Estimates, from a fitted model

Columns: ML-estimated energy gap [electron volts]; ML-estimated volume per atom V₀ [Å³]
orthorhombic La$_4$S$_3$O$_{3.84}$Al$_{0.16}$ [Amm2, no. 38] is 2.93, 19.8
GdPSe$_2$O$_8$ is 5.56, 13.6
GaP$_{0.13}$Sb$_{0.87}$ is 0.76, 27
W$_{0.94}$Mo$_{0.06}$O$_3$ is 2.74, 13.9
Bi$_{0.95}$In$_{0.05}$I is 0.52, 40
Cd$_2$P$_{2.4}$As$_{0.6}$I is 1.75, 25
AgGeRb2Se4 is 1.85, 31
LiO$_5$PV is 1.98, 10.6
monoclinic Ta$_{0.72}$Hf$_{0.5}$N$_{0.5}$O$_{1.28}$ [P2$_1$/c, no. 14] is 1.20, 11.7
Zn$_{0.88}$Sr$_{0.12}$Si$_2$ is 0.58, 18.6
Si$_{0.2}$Te$_{0.2}$Pb$_{0.8}$Se$_{0.8}$ is 0.69, 29
ZrTeO is 1.23, 21
Fe$_2$GeSe$_4$ is 0.58, 21
V$_2$SrSb$_4$O$_{16}$ is 2.73, 13.5
LaBiSe$_{1.8}$Te$_{0.2}$O is 0.49, 25
TaN$_{0.99}$S$_{0.01}$O is 2.24, 10.8
Mg3Ge4O10(OH)2 is 5.30, 10.4
SrB$_2$WO$_7$ is 3.95, 12.0
Cs2Na2GeS4 is 3.34, 29
H$_2$PdO$_2$ is 2.04, 9.1
Bi$_{0.1}$Pr$_{0.9}$VS$_4$ is 1.38, 22
LaCs$_2$Br$_5$ is 5.54, 39
C$_{7.6}$N$_{0.4}$H$_9$ is 3.02, 9.1
PbI4 is 1.64, 44
Sr$_2$SbAs$_3$ is 0.81, 27
LiSnAs2 is 0.84, 24
Ga$_4$Cu$_2$As$_{0.7}$Te$_{6.3}$ is 1.04, 28
Tb$_{1.5}$In$_{1.5}$Mg$_{0.5}$SiS$_7$ is 2.74, 22
Rb2PtI5.92Br0.08 is 1.29, 39
InNa$_3$B$_2$O$_6$ is 4.40, 11.3
NiS$_{0.1}$Se$_{1.78}$ is 0.22, 17.6
Y$_{0.99}$Sc$_{0.01}$Cu$_3$Se$_3$ is 0.88, 19.6